La-doped Ti at 600 K was studied in ML-r²SCAN, where its grain boundary segregation free energy equals -0.44 eV. Tc-doped Ag at 800 K was studied in ML-r²SCAN, where its grain boundary segregation free energy equals -0.03 eV. Within ML-r²SCAN, Cd-doped Al at 900 K is found to have a grain boundary segregation free energy of -0.37 eV. Within ML-r²SCAN, Pd-doped Co at 800 K is found to have a grain boundary segregation free energy of -0.31 eV. Within ML-r²SCAN, Ga-doped Pt at 550 K is found to have a grain boundary segregation free energy of -0.11 eV. Ga-doped Cu at 450 K was studied in ML-r²SCAN, where its grain boundary segregation free energy equals -0.23 eV. W-doped Al at 450 K was studied in ML-r²SCAN, where its grain boundary segregation free energy equals -0.36 eV. As in Rh at 600 K was studied in ML-r²SCAN, where its grain boundary segregation free energy equals -0.87 eV.